Estimates, from a fitted model

For each compound: ML-estimated room-temperature thermal conductivity [W/(m K)]; ML-estimated melting point [kelvin]; ML-estimated bulk modulus B [GPa]; ML-estimated Debye temperature [K]
Gd2Pd2O7 is 5.3 1864 193 436
NbTe is 14.7 1876 96 271
Ca2.78Sm1.22Bi3 is 1.37 1656 42.4 190
SrMg5BSb5 is 1.98 1149 40.7 239
KBiTe2 (space group Fm-3m) is 0.74 1036 28.4 165
NbAg3Te3.85Se0.15 (space group P-43m) is 0.97 1017 20.9 143
SbS3 is 2.01 683 18.0 209
LiP2 is 3.42 987 37.4 438
LiTe is 2.28 870 22.7 195
BiPdSc is 4.82 1522 95 252
Ti0.98Zr0.02CoSb is 19.5 1749 139 416
ZnLa2O4 is 2.71 1902 116 381
EuSi3 is 9.6 1359 78 384
RbSmGe3S8 is 0.81 1093 28.1 233
BiPdCl2O is 1.04 851 51 190
TiIn3 is 34.8 1256 76 279